Surrogate-model predictions

surrogate r2SCAN+rVV10 gives α-Co2Si(100) on an orthorhombic NiGe(001) substrate a work of separation W_sep of 3.64 J/m2.
surrogate r2SCAN+rVV10 gives tetragonal MnO2(100) on a rhombohedral LaCuO2(11-20) substrate a work of separation W_sep of 0.89 J/m2.
surrogate r2SCAN+rVV10 gives orthorhombic WP2(021) on a hexagonal GaS(0001) substrate (remark: this method failed a lab check: work of separation) a work of separation W_sep of 0.22 J/m2.
surrogate r2SCAN+rVV10 gives cubic NbC(100) on a rhombohedral Bi4Se3(0001) substrate a work of separation W_sep of 0.71 J/m2.
surrogate r2SCAN+rVV10 gives P63/mmc Os(0001) on C2/c SrSiO3(10-1) (remark: this method failed a lab check: work of separation) a work of separation W_sep of 0.93 J/m2.
surrogate r2SCAN+rVV10 gives β-MoTe2(001) on an orthorhombic PdSi(111) substrate a work of separation W_sep of 1.01 J/m2.
surrogate r2SCAN+rVV10 predicts that hexagonal Ta2GaC(0001) on a cubic AcH2(111) substrate has a work of separation W_sep of 2.33 J/m2.
surrogate r2SCAN+rVV10 gives CsCl-type YAg(110) on an orthorhombic Mo2C(111) substrate a work of separation W_sep of 3.04 J/m2.
surrogate r2SCAN+rVV10 gives CuAu-I-type MnPt(101) on a tetragonal TiH2(101) substrate a work of separation W_sep of 2.72 J/m2.
surrogate r2SCAN+rVV10 predicts that hexagonal Mo2GaC(0001) on a cubic TiRu(110) substrate has a work of separation W_sep of 5.36 J/m2.
surrogate r2SCAN+rVV10 predicts that P-3m1 ZrS2(0001) on Pmc21 AlInN2(110) [wurtzite (10-10)] has a work of separation W_sep of 0.58 J/m2.
surrogate r2SCAN+rVV10 gives cubic V3Si(100) on a tetragonal SnO2(110) substrate (remark: this method failed a lab check: work of separation) a work of separation W_sep of 2.91 J/m2.
surrogate r2SCAN+rVV10 predicts that monoclinic MoO2(010) on a hexagonal Na3P(0001) substrate (remark: this method failed a lab check: work of separation) has a work of separation W_sep of 0.91 J/m2.
surrogate r2SCAN+rVV10 predicts that Pb(111) on Sr-ended SrHfO3(101) (orthorhombic perovskite structure) (remark: this method failed a lab check: a work of adhesion's change between two substrates) has a work of separation W_sep of 0.54 J/m2.
surrogate r2SCAN+rVV10 predicts that CsCl-type YAg(110) on a cubic BaSnO3(100) substrate (remark: this method failed a lab check: work of separation) has a work of separation W_sep of 3.39 J/m2.
surrogate r2SCAN+rVV10 gives rhombohedral PdCoO2(01-15) on a tetragonal W2B(101) substrate a work of separation W_sep of 4.32 J/m2.
surrogate r2SCAN+rVV10 gives P63/mmc Ti2GaC(0001) on P63/mmc Pr(0001) a work of separation W_sep of 2.92 J/m2.
surrogate r2SCAN+rVV10 predicts that hexagonal VB2(10-12) on a tetragonal SrHBr(001) substrate (remark: this method failed a lab check: work of separation) has a work of separation W_sep of 0.57 J/m2.
surrogate r2SCAN+rVV10 predicts that Fm-3m Pt(111) on P4/mmm MnPt(110) has a work of separation W_sep of 4.24 J/m2.
surrogate r2SCAN+rVV10 gives cubic ZrRu(100) on a rhombohedral Ni3Se2(10-11) substrate a work of separation W_sep of 3.06 J/m2.
surrogate r2SCAN+rVV10 gives 413 MAX phase AlTi4N3(0001) on a rhombohedral perovskite CsGeI3(11-20) substrate (remark: this method failed a lab check: work of separation) a work of separation W_sep of 1.92 J/m2.
surrogate r2SCAN+rVV10 gives P4/nmm HfSiS(001) on P4mm BaTiO3(100) (remark: this method failed a lab check: work of separation) a work of separation W_sep of 0.54 J/m2.
surrogate r2SCAN+rVV10 predicts that body-centered cubic Na(110) on a cubic ZnSe(110) substrate (remark: this method failed a lab check: work of separation) has a work of separation W_sep of 0.69 J/m2.
surrogate r2SCAN+rVV10 predicts that cubic NbO(100) on a cubic BaNbO3(110) substrate has a work of separation W_sep of 2.13 J/m2.
surrogate r2SCAN+rVV10 predicts that R-3m Ca2AsI(10-14) on R-3m NaLuS2(10-14) has a work of separation W_sep of 0.5 J/m2.
surrogate r2SCAN+rVV10 predicts that Fm-3m Co2MnGe(100) on F-43m CdS(110) (remark: this method failed a lab check: work of separation) has a work of separation W_sep of 1.84 J/m2.
surrogate r2SCAN+rVV10 gives cubic SiC2N4(110) on a cubic NaF(100) substrate a work of separation W_sep of 0.1 J/m2.
surrogate r2SCAN+rVV10 gives antiperovskite Ti3AlC(110) on a rhombohedral CaPtF6(01-12) substrate (remark: this method failed a lab check: work of separation) a work of separation W_sep of 5.78 J/m2.
surrogate r2SCAN+rVV10 gives face-centered cubic Rh(111) on an orthorhombic YAlO3(110) substrate (remark: this method failed a lab check: work of separation) a work of separation W_sep of 1.36 J/m2.
surrogate r2SCAN+rVV10 predicts that trigonal Zr5Te6(10-11) on a defect chalcopyrite ZnIn2Te4(100) substrate (remark: this method failed a lab check: work of separation) has a work of separation W_sep of 0.76 J/m2.
surrogate r2SCAN+rVV10 gives a Sc(0001)/ScPO4(100) (zircon structure) stack (remark: this method failed a lab check: a work of adhesion's change between two substrates) a work of separation W_sep of 1.52 J/m2.
surrogate r2SCAN+rVV10 predicts that a Rh(111)/CoSi2(111) (fluorite structure) stack (remark: this method has passed no lab check, and failed one on pairs that react) has a work of separation W_sep of 4.66 J/m2.